Predictions of a model fitted to DFT (not first-principles results)

Ga2SiO5 (P21), at 300 K by ML-DFT-r2SCAN → isotopically pure lattice thermal conductivity 9 W/(m K)
Ba₂Hf₂Tl₆Zn (I4/mmm, tetragonal) by ML-DFT-r2SCAN → phonon-limited resistivity at 300 K 67 μΩ cm
Bi(0001) bonded to Al-terminated Nb₂AlC(0001) by ML-r²SCAN+rVV10 (remark: this method failed a lab check) → work of separation 1.0 J/m²
β-Al₁.₅In₀.₂₅Ga₀.₂₅O₃/β-(AlₓGa₁₋ₓ)₂O₃ (x = 0.625) heterojunction on a (2̄01) β-Al₀.₅Ga₁.₅O₃ substrate by an ML model of a dielectric-dependent hybrid + SOC (remark: this method failed a lab check) → electron barrier from the first layer into the second 0.0 eV
Mn₂PtSi (I4/mcm, tetragonal), (101) surface by an ML model of the study of adsorption in HSE06 (starting from r²SCAN's structures) → adsorption energy of OH by HSE06 -0.7 eV
SrMgIn (P4/nmm) by ML-PBEsol + SOC → phonon-limited resistivity at 300 K 37 μΩ cm
Au(001) on ZnWO4(010) (wolframite structure) by ML-r²SCAN+rVV10 with HSE06 band edges → electron barrier 1.2 eV
Li4Sb2IF2Cl9 (I-4m2), (112) surface by ML-DFT-r2SCAN → ionization energy 6.5 eV
CsCu₆O₈Cl (Fm3̄m, cubic) by ML-DFT-r2SCAN → formation energy -0.8 eV/atom
Lu₄Nb₂Fe₂Pd₁₁ (Imm2, orthorhombic) by ML-DFT-r2SCAN → phonon-limited resistivity at 300 K 47 μΩ cm
AgPtAsS₂ (Cmc2₁, orthorhombic) by ML-DFT-r2SCAN → electronic permittivity by r2SCAN 16
Na4OBr2 (I4/mmm), (100) surface, from the bulk band edges by ML-DFT-r2SCAN → ionization energy 4.2 eV
BaLa₂Ge₃S₁₀ (I4/m, tetragonal) by ML-DFT-r2SCAN (remark: without LO-TO splitting) → highest zone-center phonon frequency 431 cm-1
monolayer WSi₂N₄/Ag(111) interface by ML-r²SCAN+rVV10 with HSE06 band edges (remark: this method failed a lab check) → electron barrier 0.7 eV
SnC6B2H18Cl4 (P21/c) by ML-r²SCAN+rVV10 → formation energy -0.4 eV/atom
Ba2SrCaAs3F11 (C2/m), (001) surface, from the bulk band edges by ML-DFT-HSE06 → ionization energy 4.9 eV